Surrogate-model predictions

diamond cubic Si in Fd-3m, Li_i-As_Si pair; ML-estimated HSE06 hybrid DFT; binding energy (positive if they attract) (between neutral defects) 0.04 eV
3C-SiC, K_i-Cl_i pair; surrogate HSE06 hybrid DFT; binding energy (positive if they attract) (Cl_i(+1) + K_i(+1) → Cl_i–K_i(+2)) -0.03 eV
ZnTe in F-43m, Li_i-C_Te pair; estimated HSE06 hybrid DFT; binding energy (positive if they attract) (C_Te(0) + Li_i(+1) → C_Te–Li_i(+1)) 0.35 eV
zinc-blende SiGe in F-43m, F_i-C_Ge pair, atomically ordered alloy; ML-HSE06 hybrid DFT; binding energy (positive if they attract) (C_Ge(0) + F_i(-1) → C_Ge–F_i(-1)) 0.14 eV
cubic GaP, H_i-Se_P pair; estimated HSE06 hybrid DFT; binding energy (positive if they attract) (Se_P(+1) + H_i(+1) → Se_P–H_i(+2)) -0.46 eV
HfZrO4 in Pc, Ti_Hf-Na_Hf pair, atomically ordered alloy; ML-HSE06 hybrid DFT; binding energy (positive if they attract) (Na_Hf(+1) + Ti_Hf(0) → Na_Hf–Ti_Hf(+1)) 0.49 eV
hcp Ti in P63/mmc, Va_Ti-mediated Ca_Ti diffusion; ML-r2SCAN meta-GGA; migration barrier 0.96 eV
hafnon (HfSiO4), Va_Hf-Sn_Hf pair; surrogate HSE06 hybrid DFT (remark: shallow levels aren't counted); transition level above valence band (-2/-4) 2.16 eV
diamond (C), H_i-Cr_i pair; ML-predicted HSE06 hybrid DFT; binding energy (positive if they attract) (Cr_i(+2) + H_i(0) → Cr_i–H_i(+2)) 1.56 eV
diamond-cubic Ge in Fd-3m, Va_Ge-mediated Ti_Ge diffusion, q = -2; ML-HSE06 hybrid DFT; migration barrier 1.41 eV
cubic In2O3, W_In-Mo_In pair; estimated HSE06 hybrid DFT (remark: shallow levels aren't counted); transition level below conduction band (+5/+4) 1.26 eV
rhombohedral LaAlO3 in R-3c, Be on La's site next to P on Al's site; ML-predicted HSE06 hybrid DFT; binding energy (positive if they attract) (Be_La(-3) + P_Al(0) → Be_La–P_Al(-3)) 0.89 eV
MgO in Fm-3m, Va_O-Te_O pair; ML-HSE06 hybrid DFT; binding energy (positive if they attract) (Fermi level at the valence band's top) -0.93 eV
monoclinic ZrO2 in P21/c, Lu_Zr-Cl_O pair; ML-HSE06 hybrid DFT (remark: shallow levels aren't counted); transition level above valence band (0/-1) 4.94 eV
cubic Sc2O3, F_i-Ge_Sc pair; surrogate HSE06 hybrid DFT; binding energy (positive if they attract) (Ge_Sc(-1) + F_i(-1) → Ge_Sc–F_i(-2)) 0.05 eV
MoS2 in P63/mmc, Ni migration by the interstitial mechanism, bulk 2H, charge +2; surrogate r2SCAN meta-GGA; migration barrier 1.02 eV